Nd2O2S(0001) (P-3m1)/SrZnO2(001) (Pnma) heterojunction
functional: ML-r2SCAN+rVV10 with HSE06 band edges
remark: 4f levels left out
Ev(film) - Ev(substrate): 0.60 eV

perovskite EuRhO3
functional: ML-PBEsol+U
remark: without LO-TO splitting
highest optical phonon frequency at Γ: 596 cm-1

Ag with Tl in solid solution (850 K)
functional: ML-r²SCAN
free energy of grain boundary segregation: -0.23 eV

amorphous Co45Fe29In5Ta21
functional: ML-r²SCAN
remark: a learned potential made the glass; the modulus is about 15% above a fully relaxed glass's
Young's modulus: 151 GPa

β-In0.25Al0.75GaO3/β-Ga1.25Al0.75O3, pseudomorphic on β-Al0.25Ga1.75O3(001)
functional: an ML model of a dielectric-dependent hybrid+SOC
remark: this method failed a lab check
Ec(second layer) - Ec(first layer): 0.22 eV

Zr15WO32 (P1)
functional: ML-r²SCAN
remark: without LO-TO splitting
highest optical phonon frequency at Γ: 762 cm-1

C14H10O2N2Br2 (P-1)
functional: ML-r2SCAN+rVV10
effective mass of electrons: 4.7 m_0

GdScO3(001) (Pnma)/CaMg2N2(0001) (P-3m1) junction
functional: ML-r2SCAN+rVV10
remark: this method failed a lab check
W_sep: 1.25 J m⁻²

face-centered cubic gold, Te at infinite dilution
functional: ML-r²SCAN
dissolution energy from the elemental solute: 0.92 eV

HfAl2Zn15Ni (C2/m), (001) surface plane
functional: ML-r2SCAN+rVV10
WF: 4.41 eV

β-Ga0.75Al1.25O3/β-In0.5Al0.5GaO3, pseudomorphic on β-Ga2O3(001)
functional: an ML model of a dielectric-dependent hybrid+SOC
remark: this method failed a lab check
Ev(first layer) - Ev(second layer): -0.42 eV

SrTiO3/YScO3 on YScO3(001)
functional: an ML model of a dielectric-dependent hybrid+SOC
remark: this method failed a lab check
Ev(first layer) - Ev(second layer): 0.31 eV

InGaAs2(001)/Fe5Si3 interface
functional: ML-r2SCAN with HSE06 band edges
remark: this method failed a lab check
Schottky barrier Φn: -0.05 eV

InAs0.9375P0.0625/In0.25Ga0.75As0.4375Sb0.5625 on In0.875Ga0.125As(001)
functional: ML-HSE06+SOC
remark: this method failed a lab check
Ev(first layer) - Ev(second layer): -0.41 eV

NbO(VO4) (P41212), (100) surface plane
functional: ML-r²SCAN
VBM depth below vacuum: 8.54 eV

amorphous Hf0.81Zr0.11Al0.08OxNy (N/(N+O) = 0.33)
functional: ML-r2SCAN with HSE06's shift
remark: a learned potential made the glass; this method failed a lab check
predicted Eg (Tauc): 3.56 eV